Surrogate-model predictions

monoclinic Ga2O3, Ti_Ga–B_Ga complex by ML-estimated hybrid DFT (HSE06) => binding energy (positive if they attract) (B_Ga(+1) + Ti_Ga(+1) → B_Ga–Ti_Ga(+2)) -0.14 eV
bixbyite In2O3, Zn_In–Cd_In complex by ML-estimated hybrid DFT (HSE06) => binding energy (positive if they attract) (between neutral defects) 0.97 eV